The following values are all machine-learning estimates of the named functional's results, rather than calculations or measurements. Some random noise has been added.

The ML-r2SCAN data give the minimum segregation energy (interface minus semiconductor interior, at the most favourable site) for a single Pt interstitial at the interface of Ge (111) with an overlayer of CuSe2 (remark: an idealized interface) as -0.69 eV.
Evaluating the segregation energy for a single Co interstitial placed at the EuSi2-on-Si (110) interface (remark: an idealized interface) with ML-r2SCAN gives -2.7 eV.
The ML-r2SCAN minimum segregation energy (interface minus semiconductor interior, at the most favourable site) for a single Li interstitial at the buried interface of HfGe-covered Si (100) (remark: an idealized interface) is about -0.9 eV.
When an interface between PdIn (CsCl type) and SiGe (100) containing Sn occupying one Si site (remark: an idealized interface) is treated with ML-r2SCAN, the segregation energy per dopant atom is -0.4 eV.
Within ML-r2SCAN, the best-site segregation energy for interstitial Nb at the interface that Ge (110) forms with GdSi (remark: an idealized interface) comes to -3.95 eV.
Within ML-r2SCAN, the interfacial segregation energy (energy at the preferred interface site, taking the semiconductor interior as zero) for an interface between a-Hf2La2O7 and Si (100) containing one Ta atom in an interstitial position (remark: an idealized interface; a learned potential made the glass) comes to about 0.47 eV.
In this work, the interfacial segregation energy (energy at the preferred interface site, taking the semiconductor interior as zero) for an extra Mo atom between lattice sites at the interface that Si (100) forms with ZrNi3 (remark: an idealized interface) at the ML-r2SCAN level is about -2.35 eV.
The ML-r2SCAN functional places the dopant segregation energy (positive if the dopant prefers the semiconductor interior to every interface site) for Sn substituting for Si at the interface between Gd and Si (100) (remark: an idealized interface) at -0.2 eV.
Method: ML-r2SCAN; property: segregation energy (best interface site versus semiconductor bulk, negative values favour pile-up); structure: an interstitial Co atom at the interface that Si (100) forms with TaGe2 (remark: an idealized interface); value: -2.5 eV.
The ML-r2SCAN functional places the interfacial segregation energy for substitutional Mg located at the SiGe3 (001)/a-Ta0.8Zr0.2O2.4 boundary (remark: an idealized interface; a learned potential made the glass) at -1.3 eV.
Result for a single Mg atom replacing Si located at the Si (100)/VIr (relaxed from COD 2310206) boundary (remark: an idealized interface), ML-r2SCAN level, segregation energy (minimum dopant energy over interface sites minus its energy within the semiconductor): -3.4 eV.
Turning to interstitial Zr where VSn2 (relaxed from COD 1528218) meets Ge (111) (remark: an idealized interface), the ML-r2SCAN segregation energy (minimum dopant energy over interface sites minus its energy within the semiconductor) amounts to about -1.90 eV.
We report the ML-r2SCAN dopant segregation energy (best interface site relative to the semiconductor interior, negative if the interface is preferred) for W at an interstitial site at the interface that SiGe (100) forms with TiPdGe (remark: an idealized interface) as about -2.4 eV.
Next is a single Ti interstitial at the interface that Ge (111) forms with Ni2P (relaxed from COD 1537576) (remark: an idealized interface), where ML-r2SCAN puts the interface segregation energy at -3.8 eV.
Modelling the Cu_i defect at the buried interface of CaSi (CrB type)-covered SiGe (100) (remark: an idealized interface) with ML-r2SCAN, one finds that the segregation energy is -1.1 eV.
The short answer is that the ML-r2SCAN minimum segregation energy (interface minus semiconductor interior, at the most favourable site) for Na at an interstitial site at the boundary between Ge (111) and a film of VSi2 (remark: an idealized interface) is -0.6 eV.
